Surrogate-model predictions

InAs(110) with a Hf(10-11) overlayer by ML-predicted r2SCAN+rVV10 (remark: this method failed a lab check: work of separation) → work of separation 2.33 J/m2
Pnnm FeAs2(010) on I-42d MgSiAs2(100) by ML-predicted r2SCAN+rVV10 → work of separation 1.29 J/m2
RbSmO2(10-14) with an AlTi4N3(0001) overlayer by ML-predicted r2SCAN+rVV10 (remark: this method failed a lab check: work of separation) → work of separation 1.55 J/m2
P63/mmc AuSn(10-11) on R-3m Bi4Se3(0001) by ML-predicted r2SCAN+rVV10 → work of separation 0.75 J/m2
BeO2H2(101) with a Mg2Sn(111) overlayer by ML-predicted r2SCAN+rVV10 → work of separation 0.68 J/m2
NdOCl(001) with a WN(10-10) overlayer by ML-predicted r2SCAN+rVV10 (remark: this method failed a lab check: work of separation) → work of separation 0.41 J/m2
MgAg(100) with a Pt2Ge(10-11) overlayer by ML-predicted r2SCAN+rVV10 → work of separation 3.46 J/m2
Au(001)/NbB(010) by ML-predicted r2SCAN+rVV10 (remark: this method has passed no lab check, and failed one on pairs that react) → work of separation 3.8 J/m2
InOF(101) with an InAs(110) overlayer by ML-predicted r2SCAN+rVV10 → work of separation 0.85 J/m2
Cmcm ZrSi(010) on P4/mmm NbIr(100) by ML-predicted r2SCAN+rVV10 → work of separation 4.34 J/m2
Fm-3m Co2MnGa(110) on C2/m Ga2O3(100) by ML-predicted r2SCAN+rVV10 (remark: this method failed a lab check: work of separation) → work of separation 1.16 J/m2
P63/mmc Ti2InN(0001) on Im-3m Nb(100) by ML-predicted r2SCAN+rVV10 → work of separation 4 J/m2